Machine-learning estimates for possibly hypothetical materials.

1. LaGa12 in I4/mmm, (112) surface: ML-r2SCAN work function 4.1 eV
2. amorphous S69La31 oxide: ML-HSE06 (remark: a learned potential made the glass) predicted gap with tail states 5.6 eV